Approximate values from a learned model for possibly hypothetical materials

Calculations on Eu3PaO6 in R-3 with ML-r²SCAN yield an AU of 0.243.